Compound & Symmetry & Theory & Result \\
\hline
Pt$_{3}$CuSi$_{4}$ (platinum copper silicide) & Pm & ML-DFT (r2SCAN) & bulk modulus K 179 GPa \\
strontium chloride (110) (Fm$\bar{3}$m)/germanium selenide (001) (Pnma) heterojunction & - & ML-r2SCAN+rVV10 with HSE06 band edges & valence band offset (SrCl$_{2}$ relative to GeSe) -2.73 eV \\
amorphous AlLaMgO$_{x}$ (Al:La:Mg = 53:39:8) & - & an ML model of a learned potential & mass density (ρ) 4.49 g/cm3 \\
Sn(100) on CdF2(111) (fluorite structure) & - & ML-r2SCAN+rVV10 with HSE06 band edges & Schottky barrier height for electrons 0.28 eV \\